Q: What does ML-r2SCAN+rVV10 give for Zn3CuHg8Se9S3 (P3m1, trigonal)?
A: The ε″(633 nm) is 2.4.